Estimates, from a fitted model

For each compound: ML-estimated band gap [electron-volts]; ML-estimated formation enthalpy [eV/atom]; ML-estimated coefficient of linear thermal expansion [×10⁻⁶ K⁻¹]; ML-estimated mean atomic volume [Å³/atom]; ML-estimated bulk modulus K [gigapascals]
Cs₆CuSb₂PdCl₁₆ | 1.27 -1.57 32.7 31.5 15.2
Ga6.8Al0.2Te10 | 1.16 -0.57 11.1 31.0 31.9
Cs₃SeH (space group Pm3̄m) | 3.17 -0.88 33.6 38.7 12.6
LaO₂PRu | 1.02 -2.44 10.7 15.17 115
As2Ni(PO5)2 | 3.98 -1.87 11.0 12.03 66
K2Cu3TeS6 | 1.50 -0.58 21.2 22.8 32.6
YbOYS₂ | 2.28 -2.86 10.3 19.02 93
SiCl₃.₉₅F₀.₀₅ | 7.25 -1.48 32.2 29.6 7.1
C₄CrN₂ | 1.97 0.21 12.6 12.90 45.3
Sr₀.₉₉Ba₀.₀₁Al₄O₇ | 6.22 -3.47 5.5 13.00 119
Hg₃S₀.₀₃N₁.₉₇ | 0.91 0.43 18.0 18.43 69
Co0.12Ni0.88TiO3 | 2.40 -2.48 9.5 10.11 189
NaTi₂Cu₃O₆ | 2.29 -2.12 9.3 12.00 119
CsHf0.9W1.1O6 | 3.64 -2.77 6.6 16.22 85
BaHo₁.₂₅In₀.₇₅NiO₅ | 2.40 -2.71 11.9 13.51 129
In₆AgBiS₁₁ | 1.53 -0.61 12.0 23.0 62
Sr₀.₆SiCd₁.₄S₄ | 3.18 -1.11 10.2 23.0 43.6
In₁.₈Ga₀.₂CuS₃.₅ | 1.56 -0.67 10.0 21.7 62
Na₀.₉₉K₀.₀₁F | 10.95 -2.99 33.4 12.57 47.3
Ca₂FeRuSe₆ | 0.36 -0.99 15.5 22.1 57
Cs₀.₉₇Rb₀.₀₃Na₂Sb | 0.79 -0.52 35.1 33.2 18.5
As0.92P0.08 | 0.66 0.01 18.0 22.4 36.9
Cd(HS)₂ | 3.64 -0.39 13.6 18.09 18.7
Hf₀.₀₅Ru₀.₉₅S₁.₉₂ | 1.41 -0.73 7.4 14.80 187
Eu₂MnNiO₆ | 1.46 -2.61 9.7 11.06 170
Al0.17B0.83N | 5.94 -1.33 2.7 8.05 252
Si₂AlP₄Ga | 1.81 -0.44 5.8 20.0 64
Li₂Cd(SiSe₃)₂ | 2.92 -0.86 11.2 23.8 33.4
Yb0.3Y0.7F3 (space group Pnma) | 5.29 -4.35 12.4 12.55 92
Cd3As1.6P0.4 | 0.12 -0.15 13.8 24.7 58
Mo₀.₁₈W₀.₈₂S₂ | 2.09 -0.91 7.1 17.73 57
Cs₃Ta₂AsSe₁.₁S₉.₉ | 1.96 -0.97 26.4 28.2 18.2